{"formula": "Hf₄Ni₂C₅", "sg": "P-3m1, trigonal", "case": "(0001) face", "xc": "ML-r²SCAN", "vacuum work function [eV]": 4.51}
{"formula": "Mg₂P₂Se₆", "sg": "R-3, rhombohedral", "case": "Br_Se", "xc": "ML-HSE06", "remark": "further charges may be stable", "donor level (+/0) above Ev [eV]": 1.37}
{"formula": "Li₃AlMo₂O₆(PO₄)₂", "sg": "P-1, triclinic", "xc": "ML-r²SCAN", "static dielectric constant ε0": 12.3}
{"formula": "MoSi₂(001)/AlB₂(10-11) stack, coincidence cell 4", "xc": "ML-r2SCAN+rVV10", "remark": "this method failed a lab check", "work of separation W_sep [J/m^2]": 2.58}
{"formula": "TiAl(101)/Ge₂Sb₂Te₅(0001) stack", "xc": "ML-r2SCAN+rVV10", "remark": "this method failed a lab check", "work of separation W_sep [J/m^2]": 1.20}
{"formula": "SnW2Se6", "sg": "P-1", "case": "Sn vacancy, in the growth that favours it most", "xc": "ML-r2SCAN+rVV10 with HSE06 band edges", "remark": "further charges may be stable", "E_form (EF at midgap) [eV]": 0.72}
{"formula": "BaI₂(001)/CuScO₂(10-10) stack", "xc": "ML-r2SCAN+rVV10", "remark": "this method failed a lab check", "work of separation W_sep [J/m^2]": 0.49}
{"formula": "a-Si₂₁.₄Mg₂₁.₄O₄₃.₅N₁₃.₇", "xc": "ML-HSE06", "remark": "a learned potential made the glass", "predicted Eg (with band tails) [eV]": 4.25}
{"formula": "Na₂MgSe₂", "sg": "P2₁/c, monoclinic", "case": "(010) face", "xc": "ML-r2SCAN+rVV10", "surface formation energy [J/m^2]": 0.46}
{"formula": "bilayer LiTi2Se4(SeH)", "xc": "ML-r2SCAN+rVV10", "remark": "this method failed a lab check", "ideal work of separation [J/m^2]": 0.319}
{"formula": "SrLaScSiO₆", "sg": "F-43m, cubic", "xc": "ML-r²SCAN", "formation enthalpy [eV per atom]": -3.51}
{"formula": "TcO2", "sg": "P21", "xc": "ML-HSE06", "formation enthalpy [eV per atom]": -1.50}
{"formula": "CoO(100)/CdP₂(100) stack", "xc": "ML-r2SCAN+rVV10", "remark": "this method failed a lab check", "work of separation W_sep [J/m^2]": 0.79}
{"formula": "Cs2HgTiO4", "sg": "C2", "case": "(201) surface", "xc": "ML-r2SCAN+rVV10", "surface formation energy [J/m^2]": 0.40}
{"formula": "ZrC(100)/SnO(001)", "xc": "ML-r2SCAN+rVV10 with HSE06 band edges", "remark": "this method failed a lab check", "Schottky barrier Φn [eV]": -0.16}
{"formula": "Pnma YScO3(100) on R-3m NaLuS2(10-14)", "xc": "ML-r2SCAN+rVV10", "remark": "this method failed a lab check", "work of separation W_sep [J/m^2]": 1.02}
{"formula": "a-Ta₂₅.₄Al₂.₇Hf₁.₅O₇₀.₅", "xc": "ML-r²SCAN", "remark": "a learned potential made the glass", "static relative permittivity εr": 17.2}
{"formula": "Sr₂LaAl₃InB₃O₁₄", "sg": "I4/m, tetragonal", "case": "V_O⁰, O-rich", "xc": "ML-r²SCAN", "ΔEf [eV]": 5.55}
{"formula": "Ag2MnGeS4", "sg": "Pnnm", "case": "(221) surface", "xc": "ML-r²SCAN", "surface formation energy [J/m^2]": 0.37}
{"formula": "CsSn₃Te₄", "sg": "Cmmm, orthorhombic", "case": "(010) face", "xc": "ML-r2SCAN+rVV10", "vacuum work function [eV]": 3.96}
{"formula": "NiMo₂O₆", "sg": "Pbcn, orthorhombic", "xc": "ML-HSE06", "predicted energy gap [eV]": 1.60}
{"formula": "Gd₃BiO₃(001)/GaF₃(0001) stack, coincidence cell 3", "xc": "ML-r2SCAN+rVV10 with HSE06 band edges", "remark": "4f levels left out", "ΔEv (Gd₃BiO₃ relative to GaF₃) [eV]": 7.01}
{"formula": "MgGe2Br6", "sg": "C2/m", "xc": "ML-r²SCAN", "high-frequency dielectric constant ε∞ (r2SCAN)": 4.61}
{"formula": "Zn₃Ge₃N₄", "sg": "P1, triclinic", "xc": "ML-PBEsol", "G-modulus [GPa]": 57}
{"formula": "La₅Lu₆P₇Se₄", "sg": "P4/mmm, tetragonal", "xc": "ML-r2SCAN+rVV10", "G-modulus [GPa]": 55}
{"formula": "Y₄Cu₂O", "sg": "P2₁/m, monoclinic", "case": "(011) face", "xc": "ML-r2SCAN+rVV10", "vacuum work function [eV]": 3.17}
{"formula": "NiB(010)/CuInO₂(01-12)", "xc": "ML-r2SCAN+rVV10 with HSE06 band edges", "remark": "this method failed a lab check", "Schottky barrier Φn [eV]": 0.61}
{"formula": "a-Si₂₈.₈Ca₆.₈O₆₄.₄", "xc": "ML-r2SCAN+rVV10", "remark": "a learned potential made the glass", "modulus of elasticity in tension [GPa]": 65}
{"formula": "TaSi₂(10-10)/SrF₂(110), coincidence cell 4", "xc": "ML-r2SCAN+rVV10 with HSE06 band edges", "remark": "this method failed a lab check", "Schottky barrier Φn [eV]": 2.18}
{"formula": "TlAs2Te4", "sg": "R-3m", "case": "(0001) surface", "xc": "ML-r2SCAN+rVV10", "surface formation energy [J/m^2]": 0.20}
{"formula": "Ta(110) on Y2SiO5(001) (X2 oxyorthosilicate structure)", "xc": "ML-r2SCAN+rVV10 with HSE06 band edges", "Schottky barrier Φn [eV]": 2.47}
{"formula": "ordered Si₀.₇₅Sn₀.₂₅Te₀.₃₇₅Se₁.₅S₀.₁₂₅", "sg": "P-1, triclinic", "case": "Ni_Sn", "xc": "ML-r2SCAN+rVV10 with HSE06 band edges", "remark": "further charges may be stable", "acceptor level (0/-) above Ev [eV]": 0.76}